Estimates, from a fitted model

# ML-estimated band gap energy [electron volts]; ML-estimated low-frequency dielectric constant; ML-estimated formation enthalpy per atom [eV atom⁻¹]
In0.22Ga0.78CuS2 is 2.1 9 -0.71
Ba0.97Sm0.03MgF4 is 9.5 10 -4.04
SrMgSO is 4.2 10 -2.56
BiSCl0.8I0.2 is 1.8 45 -0.64
SiSbTe2.95Rh0.05 is 0.58 38 -0.16
LiAl2AgTe4 is 2.5 8 -0.64
Li4.9H2.1VN4 is 2.8 11 -0.77
MnPSeBr3 is 2.8 7.5 -0.67
MnMgHfSe4 is 1.8 15 -1.32
hexagonal CdS0.94Te0.06 (space group P6_3mc, #186) is 2.3 9 -0.76
EuAl2MnS5 is 2.6 10 -1.58
P8I2O11 is 3.8 6.2 -1.43
Sm0.45Sr0.55MnO3 is 1.2 25 -2.75
Mg2ZnPH4N5 is 4.5 7.3 -0.65
calcium metaplumbate is 2.3 18 -1.99
Mn1.1Zn1.9WO6 is 2.6 21 -2.05
Ga2Co3Ge3O12 is 3.1 11 -1.86
Cs2ZrSe2S is 2.1 14 -1.65
Eu6IrSe11 is 0.9 16 -1.67
Ni1.25Pt0.75SiO4 is 3.4 7.9 -1.89
GaSb0.29P0.71 is 1.7 13 -0.41
TlAg0.95Cu0.05Te is 0.62 39 -0.22
Rb4BiAs3Se7 is 1.1 16 -0.71
Zn0.6Hg0.4Se is 1.0 14 -0.58